1. SrGeOS2 in P212121: ML-r2SCAN shifted to the HSE06 gap direct contribution to the absorption coefficient at 589 nm 0.0 per μm
2. tetragonal RbLaZrO4 in P-421m: ML-r2SCAN shifted to the HSE06 gap direct contribution to the absorption coefficient at 589 nm 0.0 per μm
3. triclinic K5La2NpSn2S14 in P1: ML-r2SCAN+rVV10 shifted to the HSE06 gap direct contribution to the absorption coefficient at 589 nm 1.1 per μm
4. triclinic La2H26C23N2O19 in P-1: ML-r2SCAN+rVV10 shifted to the HSE06 gap direct contribution to the absorption coefficient at 589 nm 0.0 per μm
5. orthorhombic KInBr4 in Pnna: ML-r2SCAN+rVV10 shifted to the HSE06 gap direct contribution to the absorption coefficient at 589 nm 0.0 per μm
6. MgTiO3 in R-3: ML-r2SCAN+U shifted to the HSE06 gap direct contribution to the absorption coefficient at 589 nm 0.0 per μm
7. cubic YAl3Fe4O12 in Im-3: ML-r2SCAN+U shifted to the HSE06 gap direct contribution to the absorption coefficient at 589 nm 0.0 per μm
8. tetragonal KMnCl2F in P4/mmm: ML-r2SCAN+U shifted to the HSE06 gap direct contribution to the absorption coefficient at 589 nm 0.0 per μm
9. beta-ZnB4O7: ML-r2SCAN shifted to the HSE06 gap direct contribution to the absorption coefficient at 589 nm 0.0 per μm
10. monoclinic Ge20H16N2 in P21: ML-r2SCAN+rVV10 shifted to the HSE06 gap direct contribution to the absorption coefficient at 589 nm 5.5 per μm
11. monoclinic Rb2BaPaSe4 in P2/m: ML-r2SCAN+rVV10 shifted to the HSE06 gap direct contribution to the absorption coefficient at 589 nm 0.0 per μm
12. monoclinic KZrLiO6 in C2: ML-r2SCAN shifted to the HSE06 gap direct contribution to the absorption coefficient at 589 nm 0.0 per μm
13. orthorhombic CuNb2O6 in Pbam: ML-r2SCAN shifted to the HSE06 gap direct contribution to the absorption coefficient at 589 nm 0.0 per μm
14. monoclinic Li5ScO4 in P2/m: ML-r2SCAN+U shifted to the HSE06 gap direct contribution to the absorption coefficient at 589 nm 0.0 per μm
15. monoclinic Cs7Ni4Se8 in Cc: ML-r2SCAN+rVV10 shifted to the HSE06 gap direct contribution to the absorption coefficient at 589 nm 4.2 per μm
16. monoclinic LiBi(SeO4)2 in C2/m: ML-r2SCAN shifted to the HSE06 gap direct contribution to the absorption coefficient at 589 nm 0.0 per μm